Task: estimate the ML-r²SCAN+rVV10 result for SiMo3Se8 (space group No. 187).
Answer: vibrational free energy (1000 K) -344 meV/atom

Task: estimate the ML-r²SCAN+U result for Li4Fe4As5O19 (space group No. 2).
Answer: vibrational free energy (1000 K) -198 meV/atom

Task: estimate the ML-r²SCAN+U result for CuPtF6 (space group No. 148).
Answer: vibrational free energy (1000 K) -271 meV/atom

Q: What does ML-DFT (r2SCAN) give for Ba2Lu(CO3)2F3 (space group No. 60)?
A: The vibrational free energy (1000 K) is -222 meV/atom.

Task: estimate the ML-DFT (r2SCAN) result for La3BiBeS7 (space group No. 173).
Answer: vibrational free energy (1000 K) -378 meV/atom

Q: What does ML-DFT (r2SCAN) give for ZnInAlO4 (space group C2/m)?
A: The vibrational free energy (1000 K) is -192 meV/atom.

Task: estimate the ML-r²SCAN+U result for MgTi2O4 (space group No. 70).
Answer: vibrational free energy (1000 K) -183 meV/atom

Task: estimate the ML-r²SCAN+rVV10 result for Ba3MgSe4 (space group No. 123).
Answer: vibrational free energy (1000 K) -511 meV/atom